Estimated by a model fitted to DFT

1. wurtzite GaN, Te on the N sublattice directly beside a vacancy on the N sublattice: ML-predicted HSE06 charge-neutral pair binding energy 1.76 eV
2. ferroelectric orthorhombic HfO2, nearest-neighbour pair of one Na atom in place of a host Hf atom and Ca substituting for Hf: ML-predicted HSE06 (remark: shallow levels aren't counted) E_C − ε(0/-1) 5.09 eV
3. 4H-SiC in P63mc, Co interstitial and substitutional Bi on the Si site side by side: ML-predicted HSE06 binding energy (positive if they attract) (between neutral defects) 1.28 eV
4. 2H-WSe2 in P63/mmc, complex of substitutional Hf on the W sublattice and a vacant Se site: surrogate HSE06 (remark: shallow levels aren't counted) thermodynamic 0/-1 level above the valence band 0.18 eV
5. HfZrO4 in Pc, Cu on Hf's site next to Ta on Zr's site, an ordered alloy: ML-HSE06 (remark: shallow levels aren't counted) E(0/-1) − E_VBM 1.56 eV
6. monoclinic ZrO2, nearest-neighbor pair of a carbon interstitial and a C_Zr substitution: surrogate HSE06 (remark: shallow levels aren't counted) ε(-2/-4) − E_V 4.57 eV
7. θ-Al2O3, vacancy of Al next to interstitial K: surrogate HSE06 (remark: shallow levels aren't counted) transition level above valence band (-1/-2) 1.83 eV
8. β-Ga2O3 in C2/m, In on Ga's site next to interstitial Li: ML-estimated HSE06 complex binding energy, In_Ga(0) + Li_i(+1) → In_Ga–Li_i(+1) 0.03 eV
9. rhombohedral LaAlO3 in R-3c, Ba_Al-Zr_La pair: ML-estimated HSE06 (remark: shallow levels aren't counted) location of ε(+1/0) above the valence band edge 1.24 eV
10. silicon, complex of a K atom occupying a Si site and a Si interstitial: estimated HSE06 pair binding energy for a Fermi level at the valence band's top 1.95 eV
11. quartz (SiO2) in P3221, Ge_Si substitution next to scandium in place of one silicon atom: surrogate HSE06 pair binding energy for a Fermi level at mid-gap -0.02 eV
12. LiTaO3 in R3c, interstitially diffusing W [+4], rhombohedral: ML-HSE06 kinetic barrier to long-range diffusion 3 eV
13. cubic CaF2, C on F's site next to N on F's site: surrogate HSE06 (remark: shallow levels aren't counted) -1/-2 level, VBM-referenced 7 eV
14. A-type La2O3, C on O's site next to C on O's site: ML-estimated HSE06 (remark: shallow levels aren't counted) thermodynamic -2/-4 level above the valence band 4.7 eV